Approximate values from a learned model for known or invented materials (not calculations).

MgBe2Cd3As4 (Cm) by ML-r2SCAN meta-GGA => elastic constant (C13) 39 GPa
HfTiAl6 (P4/mmm) by ML-r2SCAN meta-GGA => elastic constant (C13) 60 GPa
Tl2LiFeF6 (R-3m) by ML-r²SCAN+U => elastic constant (C13) 31 GPa
RbLiWO4 (R3) by ML-r2SCAN meta-GGA => elastic constant (C13) 20 GPa
Mn6NiPdAl2 (P4/mmm) by ML-r2SCAN meta-GGA => elastic constant (C13) 86 GPa
BaSrLaUO6 (I-4) by ML-r²SCAN+U => elastic constant (C13) 76 GPa
YTi4Ga6Fe2 (R-3m) by ML-r2SCAN meta-GGA => elastic constant (C13) 51 GPa
LaRuPd2 (Cmcm) by ML-r2SCAN meta-GGA => elastic constant (C13) 94 GPa